Surrogate-model predictions for possibly hypothetical materials:

| Formula | Functional | Remark | Volumetric mass density [g/cm3] |
|---|---|---|---|
| amorphous Mo₈₁Co₅Bi₄B₁₀ (at.%) | ML-r²SCAN | a learned potential made the glass | 9.7 |
| melt-quenched amorphous indium silicon tin oxide (Si/(In+Si+Sn) = 0.31, Sn/(In+Si+Sn) = 0.15) | ML-r²SCAN+rVV10 | a learned potential made the glass | 5.4 |
| amorphous Si88Ge12 oxynitride with 22% N | ML-r²SCAN+rVV10 | a learned potential made the glass | 2.6 |
| amorphous Ta43B40In17 oxide | ML-r²SCAN+rVV10 | a learned potential made the glass | 5.7 |
| amorphous (SiO₂)₀.₆₄₉(Li₂O)₀.₂₃₆(B₂O₃)₀.₁₁₅ | ML-r²SCAN+rVV10 | a learned potential made the glass | 2.3 |
| amorphous (Al₂O₃)₀.₅₈₇(ZrO₂)₀.₄₁₃ | ML-r²SCAN+rVV10 | a learned potential made the glass | 3.9 |
| amorphous W₀.₅₆Si₀.₃₇Hf₀.₀₇O₀.₇₉N₁.₁₈ | ML-r²SCAN+rVV10 | a learned potential made the glass | 7.1 |
| amorphous Fe₃₅Co₂₉Al₆B₃₀ (at.%) | ML-r²SCAN | a learned potential made the glass | 7.2 |
| amorphous (Al₂O₃)₀.₃₈₉(ZrO₂)₀.₄₃₁(HfO₂)₀.₁₈₁ | ML-r²SCAN+rVV10 | a learned potential made the glass | 5.0 |
| amorphous Al₆₆Ta₁₀La₈P₁₆ (at.%) | ML-r²SCAN | a learned potential made the glass | 4.8 |
| amorphous (P₂O₅)₀.₅₇₅(TiO₂)₀.₄₂₅ | ML-r²SCAN+rVV10 | a learned potential made the glass | 2.9 |
| amorphous Ge₂₁Te₅₃Se₂₆ (at.%) | ML-r²SCAN+rVV10 | a learned potential made the glass | 5.0 |
| amorphous (In₂O₃)₀.₅₆₉(Ga₂O₃)₀.₂₆₆(GeO₂)₀.₁₆₅ | ML-r²SCAN+rVV10 | a learned potential made the glass | 6.3 |
| amorphous (SiO₂)₀.₅₄₆(Al₂O₃)₀.₀₉₃(SrO)₀.₁₈₆(TiO₂)₀.₁₇₅ | ML-r²SCAN+rVV10 | a learned potential made the glass | 3.0 |
| amorphous Co70B23C4W3 | ML-r²SCAN | a learned potential made the glass | 8.7 |
| amorphous As₂₃Sb₅₁Se₂₆ (at.%) | ML-r²SCAN+rVV10 | a learned potential made the glass | 5.6 |